ML estimates for possibly hypothetical materials (not first-principles results).

ML-r2SCAN run on orthorhombic tungsten tetraboride (space group Pnnm), neutral vacant W site, W-rich regime finished: defect formation energy = 4.3 eV
ML-r2SCAN run on orthorhombic AlLa2NaS5 (space group Cmc2_1) finished: mean electron mass = 0.7 m_e